Compound	Method	Remark	Electron barrier [eV]
Pbcn W2C(010) on Fm-3m SnTe(100)	ML-r2SCAN+rVV10 with HSE06 band edges	this method failed a lab check	0.37